Estimates, from a fitted model

Columns: ML-estimated band-gap energy [eV]; ML-estimated Debye temperature [kelvin]
EuBeSeF: 2.12 280
Sr1.2Ba1.8S4: 2.57 240
CaZn1.95Cd0.05P2: 1.76 400
ordered MnTe0.5S0.5: 2.15 210
CdP1.88As0.12: 1.90 300
C6H4BI0.8Cl0.2: 3.18 220
Nd0.06Tm1.94MgO4: 5.76 440
InCu2ClO3: 1.93 310
Sc4Te3Se4: 0.71 240
SrLa2Sn3S10: 1.72 280
TmV2BiS8: 0.97 240
YZn0.96Be0.04AsO (P4/nmm): 1.91 330
BeSnP2 (I-42d): 1.63 440
LaGa2O4: 4.26 420
AgSiSe2: 2.21 180
ordered Cs0.5Na1.5S: 3.24 260
Na8In2Ge2Se7: 2.08 220
Sr5Sc2Bi2P4O21: 3.65 400
ZnAlAsTe: 2.17 280
BaNd2O4: 4.63 350
P2S8SbYb: 1.83 220
Cd2AlLiSe4: 2.76 220
Mn(AsSe2)2: 1.12 180
AgInI4: 2.79 100